Estimated by a model fitted to DFT

Task: estimate the ML-r²SCAN+rVV10 result for SrTl(100) (Pm-3m)/cadmium tin arsenide (100) (I-42d) (remark: this method failed a lab check: work of separation).
Answer: work of separation 1.39 J/m2

Q: What does ML-r²SCAN+rVV10 give for P21/c Ca3WO6(010) on F-43m InSb(110)?
A: The work of separation is 0.73 J/m2.

Q: What does ML-r²SCAN+rVV10 give for Pm(0001) (P6_3/mmc)/magnesium bromide (0001) (P-3m1) (remark: this method failed a lab check: work of separation)?
A: The work of separation is 0.73 J/m2.

Q: What does ML-r²SCAN+rVV10 give for Pbcn W2C(111) on P4/nmm TaMoN(001)?
A: The work of separation is 3.03 J/m2.

Q: What does ML-r²SCAN+rVV10 give for iron(II) fluoride (110) (P4_2/mnm)/magnesium oxide (100) (Fm-3m)?
A: The work of separation is 1.06 J/m2.

Task: estimate the ML-r²SCAN+rVV10 result for Pd7Se4(100) (P2_12_12)/magnesium dititanate (110) (Cmcm) (remark: this method failed a lab check: work of separation).
Answer: work of separation 0.97 J/m2

Task: estimate the ML-r²SCAN+rVV10 result for P63/mmc Nb2AlC(0001) on P4/mmm FePt(100).
Answer: work of separation 5.24 J/m2

Q: What does ML-r²SCAN+rVV10 give for Sb2Te2Se(0001) (R-3m)/Sm2O2Te(102) (I4/mmm)?
A: The work of separation is 0.42 J/m2.